Compound; Symmetry; Case; Theory; Remark; Result
barium dititanate (BaTi2O5); #62; H_i center; ML-r2SCAN with HSE06 band edges; further charges may be stable; transition level above valence band (+1/0) 3.8 eV
Si (111)/VPd3 interface, with interfacial P; -; -; ML-r2SCAN with HSE06 band edges; this method failed a lab check; electron barrier 0.5 eV
SnIr5Fe2B2; #127; Sn/Fe site exchange, charge: 0; ML-r²SCAN; -; energy to exchange two nearby atoms 1.2 eV
Al4Ni3O9 (010); #2; from the bulk band edges; ML-r²SCAN; -; ionization energy 5.6 eV
CaInO5; R-3c; -; ML-HSE06; -; electronic permittivity 3.1
WIn6Al6O21; #8; -; ML-HSE06; -; electronic permittivity 3.6
Sc2YNdO6; #6; temperature: 300; ML-r²SCAN; -; mean lattice thermal conductivity with one isotope of each element at 300 K by the Boltzmann equation in r2SCAN 3 W/(m K)
HfAlSbO6; #1; -; ML-r²SCAN; without LO-TO splitting; highest zone-center phonon frequency 800 cm-1